# Estimates from a network trained on simulations for materials that may not exist (not first-principles results)

AlAs/InAs1−xPx (x = 0.8125) heterojunction grown on GaAs0.1875P0.8125(001); ML-HSE06 with spin–orbit coupling (remark: this method failed a lab check); hole barrier from the first layer into the second: -0.39 eV
Ba10Si2P5Au5S8 (space group I222); ML-r²SCAN+rVV10; formation energy: -1.51 eV per atom
bilayer of LiAuBr4; ML-r²SCAN+rVV10 (remark: this method failed a lab check); work of separation: 0.226 J/m²
a-CaSiCO (atomic ratio Ca:Si:C:O = 9:3:81:7, density 2.525 g/cm³); ML-r²SCAN+rVV10 (remark: a learned potential made the glass); Young's modulus: 248 GPa
Li4Zn3NiW8O32 (space group P63/mmc); ML-r²SCAN+U (remark: without LO-TO splitting); highest zone-center phonon: 1000 cm⁻¹
a-Hf–Y–Si–O–N (25 at.% Hf, 12.7 at.% Y, 3.3 at.% Si, 26 at.% O and 33.1 at.% N); ML-r²SCAN+rVV10 (remark: a learned potential made the glass); formation energy: -2.56 eV/atom
Ba2ZnUSe6 (space group C2/m); ML-r²SCAN+rVV10; hole mass: 1.02 m_e
FeOI (space group P4/nmm); ML-r2SCAN; electronic permittivity by r2SCAN: 6.87
NbIrTe4 (space group Pmn21), neutral tellurium-site vacancy, under tellurium-rich conditions; ML-r²SCAN+rVV10; formation energy: 2.05 eV
amorphous Ga7Sb15S78; ML-r²SCAN+D3 (remark: a learned potential made the glass); formation energy: -0.11 eV/atom
trigonal CuScS2(11-20) on rhombohedral NaLuS2(0001); ML-r²SCAN+rVV10 with HSE06 band edges; valence offset (film less substrate): 0.08 eV
Ga8SbAs7 (space group F-43m), interstitial antimony; ML-HSE06 (remark: further charges may be stable); transition level above valence band (+1/0): 0.42 eV
Dy2TeSe2 (201) (space group Pnma); ML-r²SCAN+rVV10 (remark: 4f levels left out); ionization energy: 5.47 eV
CsLiCd3S4 (space group Cm); ML-r2SCAN; hole mass: 1.44 m_e
MoAlSi metallic glass (atomic ratio Mo:Al:Si = 52:43:5); ML-r2SCAN (remark: a learned potential made the glass); density: 6.83 g/cm³
cubic AlAs(110) on orthorhombic PdP2O6(010), coincidence cell 2; ML-r²SCAN+rVV10 with HSE06 band edges; valence offset (film less substrate): 1.64 eV
a-SiTeSeS (atomic ratio Si:Te:Se:S = 18:10:58:14); ML-r²SCAN+rVV10 (remark: a learned potential made the glass); density: 3.65 g/cm³
La6Ir16Si7 (101) (space group Pcca); ML-r2SCAN; surface energy: 1.69 J/m²
rhombohedral NaYS2(0001) on tetragonal CuInS2(103); ML-r²SCAN+rVV10 with HSE06 band edges; valence offset (film less substrate): 0.02 eV
Mg3Be4Te7 (space group I4/m); ML-r2SCAN; estimated band gap: 2.48 eV
B2F4 (space group P21/c), (111) surface; ML-r²SCAN+rVV10; surface energy: 0.14 J/m²
CaV2O4 (space group P21/m), interstitial calcium; ML-r²SCAN with HSE06 band edges (remark: further charges may be stable); transition level above valence band (+1/0): 2.53 eV
GaSb(100)–Pd2B interface; ML-r2SCAN; interface energy: 0.22 J/m²
BaPaNbO6 (space group P312); ML-r2SCAN; electronic permittivity by r2SCAN: 3.91